Machine-learning estimates for possibly hypothetical materials (not first-principles results).

Task: estimate the ML-r²SCAN with HSE06 band edges result for a N antisite on the Ta site (NTa) in tantalum(III) nitride (I4$_1$md) (remark: further charges may be stable).
Answer: transition level above valence band (+1/0) 0.39 eV

Task: estimate the ML-DD-RSH-CAM result for a missing N atom (VN) in CuBe$_4$N$_3$ (R-3m) (remark: further charges may be stable).
Answer: transition level above valence band (+1/0) 2.64 eV